1. LaAlₓY₁₋ₓO₃ (x = 0.75)/Ba₀.₅Sr₀.₅Zr₀.₇₅Sn₀.₂₅O₃ interface on SrTiO₃(001): an ML model of a dielectric-dependent hybrid + SOC (remark: this method failed a lab check) hole barrier from the first layer into the second 0.5 eV
2. glassy Ca₈₂N₁₈ (at.%, mass density 2.700 g cm⁻³): ML-r2SCAN+rVV10 (remark: a learned potential made the glass) Young's modulus 42 GPa
3. Ti₂CrCu₃O₁₀ (#5): ML-r2SCAN+U bulk modulus 141 GPa
4. glassy Si₀.₅₂Sr₀.₂₈Sc₀.₂O₀.₈₄N₀.₅₂: ML-r²SCAN (remark: a learned potential made the glass) predicted gap with tail states 3.1 eV
5. BaCaSi (Pnma), Ba on Ca's site, in the growth that favours it most: ML-r2SCAN with HSE06 band edges (remark: further charges may be stable) formation energy with Fermi level in mid gap 0.3 eV
6. Si₁₋ₓGeₓ (x = 0.59375)/Si₁₋ₓGeₓ (x = 0.75) interface on Ge(001): ML-HSE06 + SOC (remark: this method failed a lab check) hole barrier from the first layer into the second -0.1 eV
7. KTaₓSb₁₋ₓO₃ (x = 0.75)/AgTaO₃ interface on K₀.₅Ag₀.₅TaO₃(001): an ML model of a dielectric-dependent hybrid + SOC (remark: this method failed a lab check) hole barrier from the first layer into the second -0.9 eV
8. AmGa₂Ge₂TeO₁₁ (#148), V(O)⁰, O-rich: ML-HSE06 defect formation energy 2.5 eV
9. Ca2ScZrSb4 (P2/m): ML-r2SCAN+rVV10 energy of formation -1.0 eV/atom
10. Be₂₃Si₆BPN₂₆ (#33): ML-r²SCAN hole mass 1.6 m_e
11. Sr₃OsSe₁₀S (#113), V(Se): ML-HSE06 (remark: further charges may be stable) transition level above valence band (0/-1) 1.5 eV
12. bilayer MgBr₂: ML-r2SCAN+rVV10 (remark: this method failed a lab check) work of separation 0.17 J/m²
13. ML GaTe contacted by CoSi₂(111): ML-r2SCAN+rVV10 with HSE06 band edges (remark: this method failed a lab check) electron barrier 1.3 eV
14. Hf₂AuGe₂ (#127), (201)-oriented surface: ML-r²SCAN work function 4.3 eV
15. Y₂MgWO₆ (#2): ML-r²SCAN predicted band gap 0.8 eV
16. Y₃AlPo₆ (#36): ML-r²SCAN energy of formation -1.1 eV/atom
17. Na₂In₂SiS₆ (#9): ML-HSE06 predicted band gap 3.3 eV
18. FrNa2AsS4 (I-42m), Na on Fr's site: ML-r2SCAN+rVV10 with HSE06 band edges (remark: further charges may be stable) transition level above valence band (0/-1) 3.0 eV
19. La₃NiO (#62), (011)-oriented surface: ML-r²SCAN work function 2.5 eV
20. Er on β-Ga2O3(100): ML-r²SCAN interface energy -6.9 J/m²
21. PtSnPb (F-43m), (110) surface: ML-r2SCAN+rVV10 surface energy 0.8 J/m2
22. Sr2UMoO6 (P21/c): ML-r2SCAN+U+rVV10 hole mass 3 m_e
23. In0.625Al0.375As0.75P0.25/In0.625Al0.375As on InAs(110): ML-HSE06 + SOC (remark: this method failed a lab check) electron barrier from the first layer into the second 0.0 eV
24. LiRuO2F2 (P21/c): ML-r²SCAN energy of formation -1.9 eV/atom